1. amorphous Zr-Si-Al-O-N (cation ratio Zr:Si:Al = 57:39:4, N/(N+O) = 0.47): ML-r2SCAN with HSE06's shift (remark: a learned potential made the glass; this method failed a lab check) predicted Tauc gap 3.48 eV
2. amorphous SiBaAlOx (Si:Ba:Al = 67:23:10): ML-r2SCAN with HSE06's shift (remark: a learned potential made the glass; this method failed a lab check) predicted Tauc gap 6.38 eV
3. amorphous Hf57Ta38Ti5 oxide: ML-r2SCAN with HSE06's shift (remark: a learned potential made the glass; this method failed a lab check) predicted Tauc gap 4.68 eV
4. amorphous SnAlInOx (Sn:Al:In = 49:30:21): ML-r2SCAN with HSE06's shift (remark: a learned potential made the glass; this method failed a lab check) predicted Tauc gap 2.69 eV